Machine-learning estimates, not calculations

Compound, Space group, Case, Functional, Remark, Result
monoclinic ZrO2, -, pair made of the O self-interstitial and Y replacing Zr, surrogate HSE06, -, "binding energy Eb (n-type limit, EF = Ec, positive means attraction) -0.06 eV"
ferroelectric orthorhombic HfO2, -, pair made of Lu replacing Hf and Be replacing Hf, surrogate HSE06, shallow levels aren't counted, (-/3-) defect level above the top of the valence band 1.84 eV
AlAs, F-43m, "Re migration by the interstitial mechanism, zinc-blende, charge -1", ML-r2SCAN, -, migration barrier 1.24 eV
ZnTe, -, pair made of Y replacing Zn and W replacing Zn, ML-HSE06, shallow levels aren't counted, (2+/+) defect level above the top of the valence band 0.61 eV
beta-Ga2O3, -, pair made of Mo replacing Ga and Cu replacing Ga, surrogate HSE06, shallow levels aren't counted, (2+/+) defect level below the bottom of the conduction band 2.76 eV
monoclinic InGaZnO4, No. 10, "pair made of Se replacing O and N replacing O, compositionally ordered alloy", surrogate HSE06, shallow levels aren't counted, (+/0) defect level above the top of the valence band 1.61 eV
cubic BAs, -, pair made of a missing B atom and Ge replacing B, surrogate HSE06, shallow levels aren't counted, (-/2-) defect level below the bottom of the conduction band 0.64 eV
bixbyite Y2O3, -, "vacancy-assisted diffusion of substitutional P on O sites, singly negative", surrogate r2SCAN, -, migration barrier 2.81 eV
rhombohedral LiTaO3, -, "interstitial Au (Au_i) diffusion, triply positive", ML-estimated HSE06, -, migration barrier 2.28 eV
GaAs, -, pair made of Te replacing As and Sr replacing Ga, surrogate HSE06, -, "binding energy Eb (neutral pair from neutral constituents, positive means attraction) 1.69 eV"
bixbyite In2O3, No. 206, pair made of Lu replacing In and Ag replacing In, ML-HSE06, -, "binding energy Eb (Ag_In^× + Lu_In^× ⇌ (Ag_In-Lu_In)^×, positive means attraction) 0.12 eV"
monoclinic HfZrO4, No. 7, "pair made of Sb replacing Hf and S replacing O, compositionally ordered alloy", ML-predicted HSE06, -, "binding energy Eb (S_O^•••••• + Sb_Hf^• ⇌ (S_O-Sb_Hf)^•••••••, positive means attraction) -0.85 eV"